| Formula | Space group | System | Method | Remark | Result |
|---|---|---|---|---|---|
| Fr$_{4}$Cs$_{2}$YbLuF$_{12}$ | Fm$\bar{3}$m, #225 | - | ML-r2SCAN meta-GGA | - | formation energy with SOC -3.45 eV/atom |
| TiCu$_{26}$Sn$_{9}$ | Pnnm, #58 | - | ML-r2SCAN meta-GGA | - | reflectivity (450 nm) 61.4 % |
| TiNiRhIn | I$\bar{4}$m2, #119 | - | ML-r2SCAN meta-GGA | - | root-mean-square Fermi velocity 2.94 ×10⁵ m/s |
| calcium hydride (CaH$_{2}$) | Fm$\bar{3}$m, #225 | H self-interstitial | ML-HSE06 hybrid DFT | further charges may be stable | (-/0) level's depth below the conduction band minimum 1.40 eV |
| Sr$_{2}$MgAl$_{3}$Sb$_{4}$ | P$\bar{4}$m2, #115 | - | ML-r2SCAN meta-GGA | - | density of states at the Fermi level 0.303 per eV per atom |
| Sr$_{2}$La$_{2}$O$_{5}$ | P4/mmm, #123 | - | ML-HSE06 hybrid DFT | - | electronic polarizability 17.3 Å³ per formula unit |
| Na4Y3BiS8 | R-3m | - | ML-r²SCAN+rVV10 | - | effective electron mass in the c direction 1.02 m₀ |
| Mg2Ir3P | R-3m | - | ML-r2SCAN meta-GGA | - | interband ε$_{2}$ at 1.25 eV 34.4 |